Machine-learning estimates for possibly hypothetical materials (not simulated directly)

At the ML-r2SCAN level, the (110) surface of Fe2VO5 (P4122) shows an ionization energy of 5.1 eV.
According to ML-r2SCAN+rVV10, the (001) tetragonal Cu1 In3 P2 Se2 surface (#115) has an ionization energy of 5.6 eV.
At the ML-r2SCAN level, the (100) tetragonal Cu1 O4 Ta1 surface (#109) shows an ionization energy of 7.2 eV.
At the ML-r2SCAN+rVV10 level, the (110) tetragonal Ce1 K3 Np2 S6 surface (#122) shows an ionization energy of 2.7 eV.
According to ML-r2SCAN, the (112) triclinic Cu1 Fe2 Mo3 O12 surface (#2) has an ionization energy of 5.3 eV.
According to ML-r2SCAN+rVV10, the (023) triclinic Cs3 Ge1 K1 Se4 surface (#2) has an ionization energy of 3.7 eV.
At the ML-r2SCAN level, the (100) surface of La2InGaO6 (I4/m) shows an ionization energy of 6.0 eV.
According to ML-r2SCAN, the (120) surface of HgSr4Te5 (I-4) has an ionization energy of 4.8 eV.
At the ML-r2SCAN level, the (0001) α-Mg$_{3}$Sb$_{2}$ surface shows an ionization energy of 3.9 eV.
According to ML-r2SCAN, the (010) surface of YAl3C3 (Pbca) has an ionization energy of 3.9 eV.
According to ML-r2SCAN+rVV10, the (130) orthorhombic F5 Hf1 In1 surface (#71) has an ionization energy of 6.5 eV.
At the ML-r2SCAN level, the (001) tetragonal I1 O4 Sc1 W1 surface (#129) shows an ionization energy of 6.8 eV.